compound & space group & system & functional & surface energy per unit area [J/m2] \\
\hline
Zr6C2ON3 & No. 12 & (10-1) facet & ML-DFT-r2SCAN & 1.64 \\
Nb24Ni9SnRh3 & P2/m & (001) surface & ML-r2SCAN+rVV10 & 2.62 \\